Estimated by a model fitted to DFT

| compound | method | remark | work of separation [J/m²] |
|---|---|---|---|
| Ru(101̄1) on an IrGe(001) substrate | ML-predicted r²SCAN+rVV10 | - | 3.9 |
| CuPd(110) on top of Ta-terminated Ta₂N(101̄1) (ε-Fe2N structure) | ML-predicted r²SCAN+rVV10 | this method has passed no lab check, and failed one on pairs that react | 4.5 |
| PaN(100) on a cubic La(111) substrate | ML-predicted r²SCAN+rVV10 | - | 2.1 |
| Fm-3m TaC(100) on Imm2 Cu2SnTe3(101) | ML-predicted r²SCAN+rVV10 | - | 1.1 |
| Pm-3m LaMg(110) on P63/mmc BN(0001) | ML-predicted r²SCAN+rVV10 | this method failed a lab check: work of separation | 0.4 |
| LiGa(110) on a Zr(0001) substrate | ML-predicted r²SCAN+rVV10 | - | 2.5 |
| Nb(110) on Nb2C(0001) (anti-CdI2 structure) | ML-predicted r²SCAN+rVV10 | this method has passed no lab check, and failed one on pairs that react | 5.1 |
| P-3m1 Ba5Ta4O15(0001) on P42/ncm AuBr(001) | ML-predicted r²SCAN+rVV10 | - | 0.3 |
| Nb(110) on a Rh₂O₃(001) substrate | ML-predicted r²SCAN+rVV10 | this method failed a lab check: work of separation | 5.1 |
| CaCO₃(101̄1) on a ferroelectric orthorhombic ZrO₂(210) substrate | ML-predicted r²SCAN+rVV10 | - | 1.6 |
| Im-3m Li(110) on Imm2 SrSi6N8(110) | ML-predicted r²SCAN+rVV10 | this method failed a lab check: work of separation | 2.8 |
| V₂AlC(0001) on a cubic CuI(111)A substrate | ML-predicted r²SCAN+rVV10 | this method failed a lab check: work of separation | 1.6 |
| Co₂FeAl(100) on a Sb₂Se₃(100) substrate | ML-predicted r²SCAN+rVV10 | this method failed a lab check: work of separation | 2.5 |
| TiN(001) on LiF(110) (rock salt structure) | ML-predicted r²SCAN+rVV10 | this method failed a lab check: a work of adhesion's change between two substrates | 0.7 |
| LaCuO₃(112̄0) on a K(110) substrate | ML-predicted r²SCAN+rVV10 | - | 1.8 |
| LiTl(110) on a rhombohedral Al₂O₃(0001) substrate | ML-predicted r²SCAN+rVV10 | this method failed a lab check: work of separation | 1.6 |